Machine-learning estimates for known or invented materials.

Within ML-r2SCAN+rVV10 with HSE06 band edges, 1L PtTe2/PdBi2 (remark: this method failed a lab check) is found to have a barrier height Φ_Bn of 0.5 eV. amorphous Si65La32B3 oxynitride with 56% N was studied in ML-r2SCAN with HSE06's shift (remark: a learned potential made the glass; this method failed a lab check), where its predicted E_g (Tauc) equals 4.2 eV. Sb on Ge's site in Mg2GeO4 [Pnma] was studied in ML-hybrid DFT (HSE06) (remark: further charges may be stable), where its acceptor ionization energy (0/-) equals 4.3 eV. Within ML-DFT (r2SCAN), a neutral Ta vacancy defect in Cu2Ru9Ta [Cmmm] (Ta-rich chemical potentials) is found to have a defect formation energy of 3.6 eV. the Ni2PTe2 bilayer was studied in ML-r2SCAN+rVV10 (remark: this method failed a lab check), where its interlayer separation energy equals 0.36 J m⁻². The (101) surface of Ag2HgSiTe4 [I-42m] was studied in ML-r2SCAN+rVV10, where its E_surf equals 0.4 J m⁻². cubic PbTiO3(110) with a NbFeSb(110) overlayer was studied in ML-r2SCAN+rVV10 with HSE06 band edges, where its valence band offset of NbFeSb with respect to PbTiO3 equals 2.1 eV. rubidium perrhenate [Pnma] was studied in ML-DFT (r2SCAN), where its ε_∞ equals 2.5.